Approximate values from a learned model (not calculations)

We ran ML-r2SCAN on LaPt3Ga2 in P6/mmm and found that its imaginary part of the dielectric function at 633 nm is 14.2.

When Y2MnFeGePt in P4/mmm is calculated with ML-r2SCAN, the imaginary part of the dielectric function at 633 nm is 18.4.

When Cu<sub>5</sub>As<sub>7</sub> in Pm, No. 6 is calculated with ML-r2SCAN, the imaginary part of the dielectric function at 633 nm is 21.3.

When Y3Zr3Ti2In4Ge2 in Ima2 is calculated with ML-r2SCAN, the imaginary part of the dielectric function at 633 nm is 18.8.